## W4SrBa3O16 [I41/a]
ML-HSE06 hybrid DFT results
high-frequency relative permittivity: 3.15

## V2LiS3 (0001) [P-3m1]
ML-r2SCAN meta-GGA results
electron work function: 2.69 eV